Estimated by a model fitted to DFT

CsCl-type TbZn(110) with a 1T-PtTe₂(0001) overlayer | ML-estimated r2SCAN+rVV10 | work of separation 1.64 J/m²
R32 Ni3Se2(01-12) on R3m BaTiO3(11-20) | ML-estimated r2SCAN+rVV10 (remark: this method failed a lab check: work of separation) | work of separation 0.79 J/m²
fcc Cu(110) with a tetragonal Hf₃Te₂(001) overlayer | ML-estimated r2SCAN+rVV10 | work of separation 1.08 J/m²
hexagonal WS₂(0001) with a trigonal ZrTe₂(0001) overlayer | ML-estimated r2SCAN+rVV10 (remark: this method failed a lab check: work of separation) | work of separation 0.26 J/m²
rutile-type SiO₂(100)/Ni(001) interface | ML-estimated r2SCAN+rVV10 (remark: this method failed a lab check: a work of adhesion's change between two substrates) | work of separation 0.75 J/m²
rhombohedral RbPrSe₂(101̄1) with a rock-salt LiF(100) overlayer | ML-estimated r2SCAN+rVV10 | work of separation 0.22 J/m²
cubic ZrB₁₂(100) with a cubic TmMg(110) overlayer | ML-estimated r2SCAN+rVV10 | work of separation 3.69 J/m²
rhombohedral Al₆Ge₅(101̄1) with a tetragonal Hf₃Si₂(110) overlayer | ML-estimated r2SCAN+rVV10 (remark: this method failed a lab check: work of separation) | work of separation 3.77 J/m²
F-43m AlAs(110) on P4/nmm BaZrN2(001) | ML-estimated r2SCAN+rVV10 | work of separation 0.66 J/m²
I4/mmm Gd2BiO2(001) on Pnma Ir2Si(001) | ML-estimated r2SCAN+rVV10 | work of separation 3.31 J/m²
β′-NbRu(110) with an orthorhombic Nb₅B₆(010) overlayer | ML-estimated r2SCAN+rVV10 | work of separation 5.09 J/m²
hexagonal BaAg₅(0001) with a cubic LaMg(110) overlayer | ML-estimated r2SCAN+rVV10 | work of separation 1.85 J/m²
tetragonal NbPd₃(101) with a bcc Cr(111) overlayer | ML-estimated r2SCAN+rVV10 | work of separation 4.8 J/m²
A-type Nd₂O₃(0001) with a rhombohedral Sb(0001) overlayer | ML-estimated r2SCAN+rVV10 (remark: this method failed a lab check: work of separation) | work of separation 0.34 J/m²
B2 TiRe(110) with a hexagonal Hf(101̄0) overlayer | ML-estimated r2SCAN+rVV10 | work of separation 4.56 J/m²
Pm-3m YPd3(100) on F-43m ZnSe(110) | ML-estimated r2SCAN+rVV10 (remark: this method failed a lab check: work of separation) | work of separation 1.5 J/m²